NiS(02-21)/orthorhombic BaTiO3(010) interface; ML-r2SCAN+rVV10 with HSE06 band edges (remark: this method failed a lab check); electron barrier 0.6 eV
YMg(100)/ZnP(100) (Pbca) interface; ML-r2SCAN+rVV10 with HSE06 band edges (remark: this method failed a lab check); electron barrier 0.8 eV
Sc3InN(111)/Se(10-10) interface; ML-r2SCAN+rVV10 with HSE06 band edges (remark: this method failed a lab check); electron barrier 1.2 eV
Ti(0001)/KAuO2(011) interface, coincidence cell 2; ML-r2SCAN+rVV10 with HSE06 band edges (remark: this method failed a lab check); electron barrier 1.1 eV
MgAu(110)/GaP(110) interface, coincidence cell 3; ML-r2SCAN+rVV10 with HSE06 band edges (remark: this method failed a lab check); electron barrier 1.3 eV
Nb3Sn(111)/TlCl(100) interface; ML-r2SCAN+rVV10 with HSE06 band edges (remark: this method failed a lab check); electron barrier 0.2 eV
Im-3m Nb(110) on P4/nmm LaCuOS(001); ML-r2SCAN+rVV10 with HSE06 band edges (remark: this method failed a lab check); electron barrier 1.5 eV
Y2BiO2(103)/monoclinic BiVO4(010) interface; ML-r2SCAN+rVV10 with HSE06 band edges (remark: this method failed a lab check); electron barrier 0.2 eV
TbZn(110)/CaWO4(112) interface; ML-r2SCAN+rVV10 with HSE06 band edges (remark: this method failed a lab check; 4f levels left out); electron barrier 0.6 eV
ScSb(100)/cubic CdS(111)A interface; ML-r2SCAN+rVV10 with HSE06 band edges (remark: this method failed a lab check); electron barrier 0.4 eV
Ni3S2(10-11)/trigonal SiO2(10-10) interface; ML-r2SCAN+rVV10 with HSE06 band edges (remark: this method failed a lab check); electron barrier 4.0 eV
LaTe(100)/Zn2SnO4(010) [spinel (110)] interface; ML-r2SCAN+rVV10 with HSE06 band edges (remark: this method failed a lab check); electron barrier -0.2 eV
Pt2Ge(10-10)/ScVO4(101) interface; ML-r2SCAN+rVV10 with HSE06 band edges (remark: this method failed a lab check); electron barrier 0.9 eV
CuSe2(010)/CuAlS2(110) interface; ML-r2SCAN+rVV10 with HSE06 band edges (remark: this method failed a lab check); electron barrier 2.2 eV
NiSb(10-10)/LaSb5O12(10-14) interface; ML-r2SCAN+rVV10 with HSE06 band edges (remark: this method failed a lab check); electron barrier 1.8 eV
Ti5Si4(001)/FeS2(100) interface; ML-r2SCAN+rVV10 with HSE06 band edges (remark: this method failed a lab check); electron barrier 0.4 eV
Fd-3m TiW(110) [bcc (110)] on P6322 SrTa4O11(11-20); ML-r2SCAN+rVV10 with HSE06 band edges (remark: this method failed a lab check); electron barrier 0.8 eV
FeAl3Si2(001)/BeO2H2(001) interface; ML-r2SCAN+rVV10 with HSE06 band edges (remark: this method failed a lab check); electron barrier 1.8 eV
ZrMo2(110)/SrBi2O4(100) interface; ML-r2SCAN+rVV10 with HSE06 band edges (remark: this method failed a lab check); electron barrier 0.4 eV
Pb(110)/GdGaO3(110) interface; ML-r2SCAN+rVV10 with HSE06 band edges (remark: this method failed a lab check; 4f levels left out); electron barrier 2.0 eV
TaS2(0001)/rhombohedral LaAlO3(10-14) interface; ML-r2SCAN+rVV10 with HSE06 band edges (remark: this method failed a lab check); electron barrier 3.5 eV
NbC(100)/orthorhombic CsPbBr3(010) interface; ML-r2SCAN+rVV10 with HSE06 band edges (remark: this method failed a lab check); electron barrier 0.2 eV
ZrC(100)/hexagonal CdSe(11-20) interface; ML-r2SCAN+rVV10 with HSE06 band edges (remark: this method failed a lab check); electron barrier 0.2 eV
TaP(001)/GaS(0001) interface; ML-r2SCAN+rVV10 with HSE06 band edges (remark: this method failed a lab check); electron barrier 1.2 eV
bcc W(110)/Sr2Sn(100) interface; ML-r2SCAN+rVV10 with HSE06 band edges (remark: this method failed a lab check); electron barrier 0.0 eV
Cmcm NbB(001) on P6/mmm Li3N(10-10); ML-r2SCAN+rVV10 with HSE06 band edges (remark: this method failed a lab check); electron barrier -0.1 eV
NbP(001)/cubic HfO2(111) interface; ML-r2SCAN+rVV10 with HSE06 band edges (remark: this method failed a lab check); electron barrier 1.5 eV
hexagonal C(0001)/Mg2SiO4(100) interface; ML-r2SCAN+rVV10 with HSE06 band edges (remark: this method failed a lab check); electron barrier 4.9 eV
Nb3S4(11-20)/BPO4(100) interface; ML-r2SCAN+rVV10 with HSE06 band edges (remark: this method failed a lab check); electron barrier 3.3 eV
Im-3m Fe(100) on F-43m AlAs(110); ML-r2SCAN+rVV10 with HSE06 band edges (remark: this method failed a lab check); electron barrier 0.9 eV
Fm-3m Pd(100) on P-1 HfZrO4(101) [baddeleyite (-101)]; ML-r2SCAN+rVV10 with HSE06 band edges (remark: this method failed a lab check); electron barrier 2.5 eV
V3Sb(100)/tetragonal PbTiO3(100) interface; ML-r2SCAN+rVV10 with HSE06 band edges (remark: this method failed a lab check); electron barrier 0.5 eV